| formula | symmetry | method | electron effective mass [electron masses] |
|---|---|---|---|
| As2CaMn2 | P-3m1, No. 164 | ML-r²SCAN | 0.89 |